elemental antimony in R-3m, dilute limit of Se doping by ML-r2SCAN+rVV10 -> heat of solution with respect to the pure elemental solute -0.07 eV
RuY4Ge8 in Pmm2 by ML-r²SCAN -> ħω_p 3.68 eV